Machine-learning estimates, not calculations

{"compound": "praseodymium oxyselenide (0001) [P-3m1] covered by platinum(111) [Fm-3m]", "method": "estimated r2SCAN+rVV10", "remark": "this method failed a lab check: work of separation", "work of separation [J/m²]": 1.49}
{"compound": "Pm-3m NbIr3(110) on P6422 TaSi2(10-10)", "method": "estimated r2SCAN+rVV10", "work of separation [J/m²]": 5.77}
{"compound": "gallium phosphate (10-10) [P3121] covered by Ti5Te4(100) [I4/m]", "method": "estimated r2SCAN+rVV10", "remark": "this method failed a lab check: work of separation", "work of separation [J/m²]": 0.64}
{"compound": "potassium triselenide (010) [Cmc21] covered by silicon(100) [Fd-3m]", "method": "estimated r2SCAN+rVV10", "work of separation [J/m²]": 1.72}